Learned estimates of DFT results for materials that may not exist (not simulated directly).

When monoclinic ZnGeSbRh4 [C2/m, monoclinic] is calculated with ML-DFT (r2SCAN), the ΔH_f is -0.42 eV/atom.